Machine-learning estimates, not calculations

surrogate r2SCAN+rVV10 predicts that Im-3m Na(110) on Pm-3m FeNi3(111) has a work of separation per unit area of 1.5 J m-2.
surrogate r2SCAN+rVV10 gives body-centered cubic Mo(110)/monoclinic TaON(100) (remark: this method failed a lab check: work of separation) a work of separation per unit area of 2.5 J m-2.